Estimates, from a fitted model

For each compound: ML-estimated volume per atom [Å³/atom]; ML-estimated melting point T_m [K]; ML-estimated highest optical phonon frequency [cm⁻¹]; ML-estimated bulk modulus K [GPa]; ML-estimated thermal conductivity λ [W m⁻¹ K⁻¹]
F5 Mg2 O8 Si2 Yb3: 11.60 1900 920 129 3.7
LuIO4: 14.15 1400 780 83 1.7
N4 O7: 13.73 230 2100 7.8 2.4
Er1 Ga4 Mo2: 16.75 1700 290 134 18
Cmcm TbMnGe2: 18.49 1500 260 90 4.2
Rb2 Sb4 Se7: 31.0 790 220 19.4 0.73
Ga1 S4 W3: 18.70 1600 440 83 4.2
Ag2 Al1 Y2 (Immm): 22.7 1200 240 73 15
SbBrCl2F6: 19.92 300 740 10.3 1.0
Ir3 Lu1: 16.32 2400 220 230 18
Co1 F6 Mn1: 12.02 900 600 24.9 2.8
Cd1 H4 N4 S2 Si6: 15.34 950 2200 32.5 4.6
B4 Ca3 O12 Sc2 (Pnma): 11.11 1800 1300 118 6.2
CdBr: 29.2 700 180 21.2 1.1
Ce1 Te1 Zn2: 24.2 1500 180 60 6.6
C1 F2 Li1 O3 Y1: 10.90 1100 1500 77 2.9
Cl16 N1 W6: 22.8 770 650 26.7 2.3
B2 Na4 O21 Si8: 11.63 1300 1300 74 2.2
Cl2 H4 I2 N12 O2 Se4: 16.85 410 2700 12.4 1.3
As2 Ca2 Ni3 O14 Te2: 12.99 1400 870 74 2.0
Ba2 Er1 Fe1 O6: 14.20 2100 720 130 2.7
Ba2N8Si5: 12.67 2000 1100 158 9
NaAsH₄C₂O₆: 10.80 570 2700 25.4 1.4
O1 Os1: 11.06 2000 480 309 52
B20 H20 S4 Sn1: 11.55 540 2900 12.3 2.7
Cl1 F2 H5 I7 O1 (P2₁): 24.5 340 1800 10.5 0.63
Pd₁.₅Pt₁.₅Pb: 16.35 1400 180 169 4.6
Cl1 Li2 O4 P1 Zr1 (Pnma): 13.54 1400 1000 59 2.5
Ga2BiO: 19.88 840 420 67 14
BaLa2MnSe5: 27.2 1700 240 51 0.9
Cu1 Mo1 O7 P2: 12.03 1200 1200 69 4.5
MoH8Ba6O3: 18.32 1100 1400 37.5 1.4